Estimates from a network trained on simulations (not calculations).

ML-r2SCAN+D3 run on amorphous gallium-arsenic-selenium-sulfur (14 at.% Ga, 36 at.% As, 12 at.% Se and 38 at.% S) (remark: a learned potential made the glass) finished: estimated gap without tail states = 1.63 eV
ML-r2SCAN+D3 run on amorphous germanium-silicon-antimony-tellurium (10 at.% Ge, 13 at.% Si, 41 at.% Sb and 36 at.% Te) (remark: a learned potential made the glass) finished: formation energy = 0.06 eV/atom